Machine-learning estimates, not calculations

At the ML-r²SCAN+rVV10 level, cubic iron (111)/orthorhombic Zr2Se (010) shows a work of separation of 3.62 J/m². At the ML-r²SCAN+rVV10 level, cubic TbHg (111)/B1 sodium iodide (100) (remark: this method failed a lab check: work of separation) shows a work of separation of 0.52 J/m². According to ML-r²SCAN+rVV10, monoclinic Pd7Se2 (001)/orthorhombic sodium pentasulfide (110) (remark: this method failed a lab check: work of separation) has a work of separation of 1.3 J/m². At the ML-r²SCAN+rVV10 level, orthorhombic LiC (101)/orthorhombic copper cadmium germanium sulfide (110) shows a work of separation of 0.49 J/m². At the ML-r²SCAN+rVV10 level, α-Al (111)/MAX-phase Zr2InN (0001) shows a work of separation of 3.48 J/m². At the ML-r²SCAN+rVV10 level, bcc molybdenum (110)/hexagonal boron nitride (0001) (remark: this method failed a lab check: work of separation) shows a work of separation of 1.15 J/m². At the ML-r²SCAN+rVV10 level, TiAl(101) on ZrO2(001) (baddeleyite structure) (remark: this method failed a lab check: a work of adhesion's change between two substrates) shows a work of separation of 2.18 J/m². According to ML-r²SCAN+rVV10, P-AuBr (001)/hexagonal perovskite Ba5Ta4O15 (0001) has a work of separation of 0.26 J/m². According to ML-r²SCAN+rVV10, hexagonal Zr5Si3 (10-10)/cubic LaMg (110) has a work of separation of 2.49 J/m². According to ML-r²SCAN+rVV10, hexagonal niobium gallium carbide (10-10)/fcc platinum (100) has a work of separation of 3.88 J/m². According to ML-r²SCAN+rVV10, orthorhombic platinum silicide (101)/trigonal BaMg2Sb2 (0001) (remark: this method failed a lab check: work of separation) has a work of separation of 1.59 J/m². At the ML-r²SCAN+rVV10 level, P-6m2 WC(10-10) on I-42m Cu2ZnSiTe4(110) (remark: this method failed a lab check: work of separation) shows a work of separation of 1.19 J/m². At the ML-r²SCAN+rVV10 level, rhombohedral Ti5Al2C3 (0001)/hexagonal Hf5Ge3 (0001) shows a work of separation of 3.88 J/m². According to ML-r²SCAN+rVV10, orthorhombic strontium bismuth tantalate (100)/trigonal strontium metaantimonate (10-12) has a work of separation of 1.73 J/m². According to ML-r²SCAN+rVV10, P63/mmc Zr(10-11) on Fm-3m Rb2Se(111) (remark: this method failed a lab check: work of separation) has a work of separation of 0.64 J/m². At the ML-r²SCAN+rVV10 level, Pm-3m Ni3Ge(110) on Fm-3m CaO(100) (remark: this method failed a lab check: work of separation) shows a work of separation of 1.99 J/m².